{"formula": "Mg5OS4", "sg": "I-4m2", "xc": "ML-r2SCAN", "effective mass of a hole (m*h) [m0]": 1.86}
{"formula": "C14H24N2O16S2", "sg": "P-1", "xc": "ML-r²SCAN+rVV10", "effective mass of a hole (m*h) [m0]": 12.6}
{"formula": "Rb3Ag5Br8", "sg": "R-3m", "xc": "ML-r²SCAN+rVV10", "effective mass of a hole (m*h) [m0]": 1.13}
{"formula": "Tl4ScI6", "sg": "P4/mnc", "xc": "ML-r²SCAN+U+rVV10", "effective mass of a hole (m*h) [m0]": 1.27}